According to ML-r2SCAN with HSE06 band edges, a B_Sb center in KSbF6 (R-3) (in the growth that favours it most) (remark: further charges may be stable) has an E_form (EF at midgap) of 1.80 eV. At the ML-r2SCAN with HSE06 band edges level, a V_Ga center in Ga4As3Sb (P-43m) (in the growth that favours it most) (remark: further charges may be stable) shows an E_form (EF at midgap) of 2.38 eV. According to ML-r2SCAN+rVV10 with HSE06 band edges, Nd on Ca's site in Ca5MgTe6 (C2/m) (in the growth that favours it most) (remark: further charges may be stable) has an E_form (EF at midgap) of -0.36 eV. At the ML-r2SCAN with HSE06 band edges level, a Co_W center in WO3 (P-1) (in the growth that favours it most) (remark: further charges may be stable) shows an E_form (EF at midgap) of 4.04 eV.